* Te3As2 [R-3m]: ML-r2SCAN resistivity ρ at 300 K 61 μΩ-cm
* hexagonal Al2B6Hf [P6/mmm]: ML-r2SCAN resistivity ρ at 300 K 9.1 μΩ-cm